Estimated by a model fitted to DFT

## Fm-3m Ir(111) on Ibam Ba2ZnSb2(010)
surrogate r2SCAN+rVV10 results
remark: this method failed a lab check: work of separation
W_sep: 2.04 J/m²

## NbPd₃(112) grown on cubic ZnS(110)
surrogate r2SCAN+rVV10 results
remark: this method failed a lab check: work of separation
W_sep: 1.75 J/m²

## TbHg(110) grown on Sb₂Te(0001)
surrogate r2SCAN+rVV10 results
W_sep: 1.58 J/m²

## Co₂FeAl(111) grown on Ti₃AlN(111)
surrogate r2SCAN+rVV10 results
W_sep: 4.72 J/m²

## WN(101̄2) grown on YGe₃(001)
surrogate r2SCAN+rVV10 results
W_sep: 3.23 J/m²

## P-3m1 HfS2(0001) on R-3m RbPrSe2(0001)
surrogate r2SCAN+rVV10 results
W_sep: 0.32 J/m²

## interface between TiN(001) and B-terminated ScB₂(0001)
surrogate r2SCAN+rVV10 results
remark: this method has passed no lab check, and failed one on pairs that react
W_sep: 2.64 J/m²

## Zr(101̄1) grown on Dy₂O₂Te(102)
surrogate r2SCAN+rVV10 results
remark: this method failed a lab check: work of separation
W_sep: 2.19 J/m²

## TaGe₂(101̄0) grown on Ba₂OTe(001)
surrogate r2SCAN+rVV10 results
remark: this method failed a lab check: work of separation
W_sep: 1.05 J/m²

## LaMg₂(111) grown on PtSe₂(0001)
surrogate r2SCAN+rVV10 results
W_sep: 2.08 J/m²

## SrNbO₃(100) grown on Si(110)
surrogate r2SCAN+rVV10 results
remark: this method failed a lab check: work of separation
W_sep: 2.18 J/m²

## Pd₂Si(101̄0) grown on NaLuS₂(0001)
surrogate r2SCAN+rVV10 results
remark: this method failed a lab check: work of separation
W_sep: 0.61 J/m²

## Co₂Al₉(001) grown on PbSe(100)
surrogate r2SCAN+rVV10 results
remark: this method failed a lab check: work of separation
W_sep: 1.17 J/m²

## NiSb(101̄0) grown on CaF₂(111)
surrogate r2SCAN+rVV10 results
remark: this method failed a lab check: work of separation
W_sep: 0.22 J/m²

## NiSi₂(111) grown on ZnTiO₃(0001)
surrogate r2SCAN+rVV10 results
remark: this method failed a lab check: work of separation
W_sep: 1.13 J/m²

## NdRhO₃(001) grown on RbAu(110)
surrogate r2SCAN+rVV10 results
W_sep: 1.33 J/m²

## Pd(001) on MgB-ended MgB2(10−14) (aluminium diboride structure)
surrogate r2SCAN+rVV10 results
remark: this method has passed no lab check, and failed one on pairs that react
W_sep: 3.75 J/m²

## HfGe₂(010) grown on La₂GeI₂(0001)
surrogate r2SCAN+rVV10 results
remark: this method failed a lab check: work of separation
W_sep: 0.57 J/m²

## Pnma BaCO3(100) on R-3c GaF3(11-20)
surrogate r2SCAN+rVV10 results
W_sep: 1 J/m²

## Sr₃GeO(100) grown on AlF₃(101̄4)
surrogate r2SCAN+rVV10 results
W_sep: 1 J/m²

## Pm-3m Ti3AlC(110) on F-43m BP(110)
surrogate r2SCAN+rVV10 results
remark: this method failed a lab check: work of separation
W_sep: 3.31 J/m²

## P6/mmm VB2(10-12) on Fm-3m GeTe(100)
surrogate r2SCAN+rVV10 results
remark: this method failed a lab check: work of separation
W_sep: 2.45 J/m²

## hexagonal Co(101̄1) grown on Hf₂Te(001)
surrogate r2SCAN+rVV10 results
W_sep: 2.24 J/m²

## Pm-3m ThTe(111) on R-3m Sb2Te3(0001)
surrogate r2SCAN+rVV10 results
remark: this method failed a lab check: work of separation
W_sep: 2.24 J/m²

## P63/mmc Nb2GaC(0001) on Fm-3m CaTe(100)
surrogate r2SCAN+rVV10 results
remark: this method failed a lab check: work of separation
W_sep: 1.46 J/m²

## interface between Ru(0001) and Bi₂O₃(1̄01)
surrogate r2SCAN+rVV10 results
remark: this method failed a lab check: a work of adhesion's change between two substrates
W_sep: 1.4 J/m²

## Ir₃Ge₇(110) grown on SrBi₂O₄(100)
surrogate r2SCAN+rVV10 results
remark: this method failed a lab check: work of separation
W_sep: 0.68 J/m²

## Hf₂Ge(101) grown on LaGa₂(101̄2)
surrogate r2SCAN+rVV10 results
W_sep: 2.18 J/m²

## BP(111)B grown on YOF(0001)
surrogate r2SCAN+rVV10 results
W_sep: 0.36 J/m²

## YNi₂(100) grown on VNi₃(001)
surrogate r2SCAN+rVV10 results
W_sep: 4.54 J/m²

## Zr₂Se(010) grown on NiSi(001)
surrogate r2SCAN+rVV10 results
W_sep: 3.05 J/m²

## VIr₃(100) grown on PtSe₂(0001)
surrogate r2SCAN+rVV10 results
W_sep: 2.33 J/m²